Properties predicted by machine learning for materials that may not exist (not first-principles results).

Formula & Space group & Method & Electron polaron binding [meV] \\
\hline
ordered BaSe₀.₇₅S₀.₂₅ & R-3m & ML-r2SCAN+rVV10 and r2SCAN & 54 \\
Na₂Mg₂Sc₂MnSe₈ & C222₁ & ML-r2SCAN+rVV10 and r2SCAN & 35 \\
Ca2HfO4 & Pbam & ML-DFT (r2SCAN) & 184 \\
Ga₂GeO₅ & P6/m & ML-DFT (r2SCAN) & 107 \\
ordered Mg₀.₂₅Zn₀.₇₅Te & I-43d & ML-r2SCAN+rVV10 and r2SCAN & 8 \\
ScGeNbO₆ & P4₂nm & ML-DFT (r2SCAN) & 236 \\
ErGaO₃ & P6₃cm & ML-DFT (r2SCAN) & 114 \\
TmTlS₂ & Pnma & ML-DFT (r2SCAN) & 56 \\
Al₂TiO₅ & Cmcm & ML-DFT (r2SCAN) & 358 \\
ordered Sn₀.₅Ge₀.₅Te₂ & Cmc2₁ & ML-r2SCAN+rVV10 and r2SCAN & 4 \\
RaCaF₄ & Cmc2₁ & ML-DFT (r2SCAN) & 185 \\
CdScAgTe₃ & P2₁/m & ML-r2SCAN+rVV10 and r2SCAN & 19 \\
Au₂SnO₅ & Cmcm & ML-DFT (r2SCAN) & 59 \\
PrTiSbO6 & P-1 & ML-DFT (r2SCAN) & 258 \\
KRhO2 & R-3m & ML-DFT (r2SCAN) & 67 \\
Ba₁₁Sb₂As₂Se₅ & P1 & ML-r2SCAN+rVV10 and r2SCAN & 32 \\